Rough figures, taken from calculations and perturbed at random.

Note that the approximate DFT-r2SCAN binding energy of the solute-vacancy pair (positive when bound) for Sn migration by the vacancy mechanism in Ag (Fm-3m, fcc, on Ag's site, paired with a vacancy of Ag) is 0.1 eV.
When B migration by the vacancy mechanism in Si (Fd-3m, diamond-cubic, on Si's site, paired with a vacancy of Si, charge 0, unpaired electrons: 1) is treated with approximate DFT-r2SCAN, the 3D migration energy barrier E_m is about 2.45 eV.
With the approximate DFT-HSE06 functional, the energy at the Al site in bulk AlAs relative to the main interface site for In in place of Al or Ga at the interface of AlAs on GaAs(001) (1.56×10¹⁴ per cm²) works out to about 0.0 eV.
Within the approximate DFT-HSE06 approximation, the interface segregation energy E_seg with respect to bulk Si for Al in place of Ge or Si at the interface of Si0.75Ge0.25 on Si(110) (1.19×10¹⁴ per cm²) (remark: the alloy is an ordered stand-in) takes the value -0.13 eV.
Q: What is the approximate r²SCAN+rVV10 with HSE06 band edges conduction band offset of InP with respect to AlInP2 for indium phosphide (110) on top of AlInP2 (100) [zincblende (110)]? A: about -0.5 eV.
The approximate r²SCAN+rVV10 with HSE06 band edges number for the E_F − E_v at the interface of monolayer GaS on Pt(111) (remark: this method failed a lab check: a barrier's change between two contacts, against spectra) is 1.72 eV.
The approximate DFT-HSE06 data give the E_b (neutral defects, positive = bound) for the In–In complex (InSi–InSi) in Si as 1.64 eV.
Based on approximate DFT-HSE06, the E_b (Fermi level at the conduction band minimum, positive = bound) for the O–vacancy complex (O_{i}–V_{Ge}) in Ge is estimated at 1.18 eV.
At the approximate HSE06 (Ansatz, unrelaxed) level, the energy change on segregation from the bulk for Se for Si in plane 1 (site 3, with 4 Ti and 2 Si as neighbours) at a contact of amorphous Ti0.50Si0.50 on Si, sample 14 is about -2.08 eV.
Approximate DFT-r2SCAN | the Ti–N complex (TiGa–NO) in beta-Ga2O3 | trap level E_t − E_v (+1/0) | 0.49 eV
Density functional theory with approximate DFT-HSE06 puts the trap level E_t − E_v (+4/+2) for the La–C complex (LaAl–CO) in alpha-Al2O3 (remark: C_O–La_Al(+4) may not be converged; the host may rearrange around C_O–La_Al(+2); the host may rearrange around C_O–La_Al(+4)) at about 1.33 eV.
For the segregation energy E_seg from the GaN interior for interfacial N-site P in the Al0.25Ga0.75N/GaN(0001) heterostructure (incorporated dose: 2.85x10^14 at/cm2), the approximate DFT-r2SCAN value is about -0.04 eV.
In the case of Mn hopping between interstitial positions in Y2O3 (Ia-3, bixbyite, q = +3, unpaired electrons: 4) (remark: r2SCAN's barrier changed by -0.33 eV from the smaller supercell to the larger, so it may not be converged in the cell's size), the 3D migration energy barrier E_m from approximate DFT-HSE06 is about 1.5 eV.
The short answer is that the approximate DFT-r2SCAN most negative segregation energy for Ir with Mg in solid solution (850 K) is about -0.6 eV.
The approximate DFT-r2SCAN number for the segregation energy E_seg from the In0.5Ga0.5P interior of B in place of Ga or In at the interface of In0.5Ga0.5P on GaAs(001) (0.78×10¹⁴ per cm²) is about -0.1 eV.
For the vanadium diselenide/1L-h-BN contact, approximate r²SCAN+rVV10 with HSE06 band edges gives the E_c − E_F at the interface as about 4.41 eV.
Property: ΔE (interface interstitial minus main interface site); system: interfacial Na_i in Si0.5Ge0.5/Si(111) (incorporated dose: 1.95x10^14 at/cm2) (remark: the alloy is an ordered stand-in); approximate DFT-r2SCAN value: 0.01 eV.
For cubic carbon (111) on top of Y6WO12 (10-11), we find the approximate r²SCAN+rVV10 with HSE06 band edges valence band offset of C with respect to Y6WO12 to be about 1.8 eV.
